KBiAs₂O₇ in P1̄, triclinic by ML-r²SCAN+U → mh* 4.7 m_0
chalcopyrite CdSiP₂, substitutional Te on the Si site by ML-HSE06 hybrid DFT (remark: further charges may be stable) → trap level Et − Ev (+1/0) 1.34 eV